Approximate values: calculated results with some random noise added.

Note that the approximate PBE0 binding energy of the complex for Al_{Zr}⁻ + Ta_{Hf}⁻ ⇌ (Al_{Zr}-Ta_{Hf})²⁻ (positive means attraction) for Al incorporated on the Zr sublattice next to Ta incorporated on the Hf sublattice (Al_{Zr}–Ta_{Hf}) in hafnium zirconate (Pc, monoclinic, atomically ordered alloy) is about -0.50 eV.
The approximate r²SCAN prediction for the binding energy of the complex for S_{N}⁰ + V_{N}⁻ ⇌ (S_{N}-V_{N})⁻ (positive means attraction) of S incorporated on the N sublattice next to a N-site vacancy (S_{N}–V_{N}) in w-aluminium nitride is 1.5 eV.
The entry for the MoSeS/In2Se3-oct vdW heterojunction (remark: this method failed a lab check: barrier for holes) records the approximate r²SCAN+rVV10 with HSE06 band edges valence band offset of the bottom layer with respect to the top layer as -0.3 eV.
The approximate HSE prediction for the E_c − ε(+/0) of Mg incorporated on the Ga sublattice (Mg_{Ga}) in monoclinic gallium sesquioxide is 4.0 eV.
Using approximate HSE, we find that the binding energy of the complex for neutral pair from neutral constituents (positive means attraction) for B incorporated on the Si sublattice next to an interstitial H atom (B_{Si}–H_{i}) in zinc-blende SiGe (atomically ordered alloy) (remark: B_Si–H_i(0) can rearrange into a lower defect; B_Si(-1) can rearrange into a lower defect) is about 1.8 eV.
Method: approximate r²SCAN; property: energy change on moving the impurity from the main interface site to the Ga site in the first atomic layer of GaN; structure: interfacial Sc occupying Al or Ga lattice sites in the AlN/GaN(0001) heterostructure (at a coverage of 2.85 × 10¹⁴ atoms cm⁻²); value: about 0.1 eV.
The table lists the approximate r²SCAN+rVV10 separation work for a Nb(110) coating on FeSi-type CoSi(001) (remark: this method failed its lab check) as about 4.7 J/m².
Based on approximate HSE06+SOC, the valence band offset of the first layer with respect to the second layer for the interface of Zn0.4375Cd0.3125Mg0.25S0.125Te0.875 with AlSb grown on GaSb(110) is estimated at -0.66 eV.
The approximate r²SCAN energy barrier for three-dimensional migration for interstitial Hf (Hf_{i}) diffusion in boron monoarsenide (F-43m, cubic, zinc-blende, charge state +2) is 2.2 eV.
